Ti6SnN (R-3m) by ML-r2SCAN -> figure of merit ρ_0λ 26 ×10⁻¹⁶ Ω m²
S₃Pt₂Sn₄ (C2/m, #12) by ML-r2SCAN -> figure of merit ρ_0λ 37 ×10⁻¹⁶ Ω m²
La₃Zr₂Nb₂Cu₃BIr₆ (R3̄m, #166) by ML-r2SCAN -> figure of merit ρ_0λ 24 ×10⁻¹⁶ Ω m²
NiMg₂ (Fm3̄m, #225) by ML-r2SCAN -> figure of merit ρ_0λ 10 ×10⁻¹⁶ Ω m²
Y3CuFe3 (C2/m) by ML-r2SCAN -> figure of merit ρ_0λ 33 ×10⁻¹⁶ Ω m²
Ta₃Ga₈Pt (R3m, #160) by ML-r2SCAN -> figure of merit ρ_0λ 21 ×10⁻¹⁶ Ω m²
Zr₈C₄N₃ (C2/m, #12) by ML-r2SCAN -> figure of merit ρ_0λ 21 ×10⁻¹⁶ Ω m²
SbCrSe₄ (C2/m, #12) by ML-r2SCAN+rVV10 -> figure of merit ρ_0λ 65 ×10⁻¹⁶ Ω m²